ML estimates for known or invented materials (not first-principles results).

ML-DFT (r2SCAN) predicts that tetragonal CoZn4Rh6Be4Mg (P4/mmm) has a lowest energy among non-FM spin configurations, referenced to FM of -5 meV per magnetic atom.

ML-r²SCAN+rVV10 gives AsOF3 (P-1) a longitudinal speed of sound of 2.9 km s⁻¹.

ML-r²SCAN+rVV10 predicts that melt-quenched amorphous SbSe (atomic ratio Sb:Se = 13:87) (remark: a learned potential made the glass) has an avg. bond length of 2.47 angstrom.

ML-r²SCAN shifted to the HSE06 gap predicts that monoclinic Ca3Y5Ge2P5Se5 (C2/c) has a n(0) of 3.0.